HfNbGa2 (Amm2) was studied in ML-r2SCAN meta-GGA, where its visible light transmission (VLT) through a 10 nm film equals 28.0 %.

CaNd2CrSe6 (P-1) was studied in ML-r2SCAN+U, where its single-crystal elastic constant C13 equals 41 GPa.